Machine-learning estimates, not calculations

At the ML-HSE06 level, the Ca_Hf-Fe_Hf complex in monoclinic hafnium(IV) oxide (space group P21/c, No. 14) (remark: shallow levels aren't counted) shows a transition level above valence band (-2/-3) of 1.8 eV. According to ML-estimated HSE06, Al on Si's site next to Y on Si's site in α-quartz SiO2 (space group P3221) has a binding energy (positive if they attract) (Al_Si(-1) + Y_Si(-1) → Al_Si–Y_Si(-2)) of -1.18 eV.